Surrogate-model predictions for real and hypothetical materials (not calculations)

Calculations on Pt(111) on top of K2PdCl6(110) with ML-r2SCAN+rVV10 (remark: this method failed a lab check) yield a work of separation per unit area of 0.89 J/m2.
Calculations on a (001) slab of tetragonal Ti9Ge4Si3 (I-42m) with ML-DFT (r2SCAN) yield a work function of 3.77 eV.
With ML-r2SCAN+rVV10, we obtain for a (100) slab of monoclinic Ca3Mg5F16 (P21/c) an ionization potential of 8.61 eV.
With ML-DFT (r2SCAN), we obtain for orthorhombic Cu2GeO3 (P212121) an electronic part of the relative permittivity at the r²SCAN level of 5.81.
With ML-DFT (r2SCAN), we obtain for AgMg on amorphous ZrO2 (remark: a learned potential made the glass) an unrelaxed W_sep of 1.92 J/m2.
Calculations on bilayer GeNiTe3 with ML-r2SCAN+rVV10 (remark: this method failed a lab check) yield a separation energy per unit area of 0.360 J/m2.
With ML-r2SCAN+rVV10, we obtain for Im-3m Nb(100) on Fm-3m SrSe(100) (remark: this method failed a lab check) a work of separation per unit area of 1.08 J/m2.
Calculations on a (111) slab of cubic HfW (Pm-3m) with ML-DFT (r2SCAN) yield a work function of 3.74 eV.
With ML-r2SCAN+rVV10, we obtain for orthorhombic Y6Bi5Te7 (Pmm2) a bulk modulus K of 59 GPa.
With ML-DFT (r2SCAN), we obtain for orthorhombic Sr3PdAs2 (Pnma) an ε_∞ of 10.9.
Calculations on a rhodium-on-strontium antisite (Rh_Sr) in tetragonal Sr2RhTaO6 (I4/m) with ML-r2SCAN with HSE06 band edges (remark: further charges may be stable) yield a transition level ε(+/0) measured from the VBM of 1.02 eV.
With ML-DFT (r2SCAN), we obtain for monoclinic CuVTe2 (P21/m) an ω_p of 1.15 eV.